{"compound": "CrSBa", "space_group": "Imma, no. 74", "method": "ML-DFT-HSE06", "predicted band-gap energy [eV]": 0.00}
{"compound": "Ba2LaGaTe5", "space_group": "P-1, no. 2", "method": "ML-DD-RSH-CAM with spin-orbit coupling", "predicted band-gap energy [eV]": 1.69}